Rough figures, taken from calculations and perturbed at random

{"compound": "beta-Si₃N₄", "system": "Ge-O pair (Ge_Si–Oᵢ)", "method": "approximate DFT-HSE06", "remark": "the host may rearrange around Ge_Si–O_i(-2)", "transition level ε(-2/0) measured from the VBM [eV]": 2.47}
{"compound": "wurtzite AlN", "space_group": "P63mc", "system": "Li on Al's site next to interstitial H", "method": "approximate DFT-HSE06", "E_bind (> 0 is attractive) for n-type limit, EF = Ec [eV]": -0.65}